We study LiBC₄S₀.₁₆N₃.₈₄, whose ML-estimated polycrystalline shear modulus is 6.4 GPa.
Datasheet — PtSiMo
ML-estimated modulus of rigidity ........ 108 GPa